Machine-learning estimates, not calculations

| formula | method | work of separation [J m-2] |
|---|---|---|
| CdSnP₂(110) (I4̄2d)/KHoS₂(101̄4) (R3̄m) junction | surrogate r2SCAN+rVV10 | 0.62 |